# A fitted model's guesses for real and hypothetical materials

compound & space group & functional & result \\
\hline
NaIn(IO3)4 & P21/c & ML-r²SCAN+rVV10 & effective hole mass 5.2 m_e \\
LiPb2Br5 & Cmc21 & ML-r²SCAN+rVV10 & average electron effective mass 0.61 m_e \\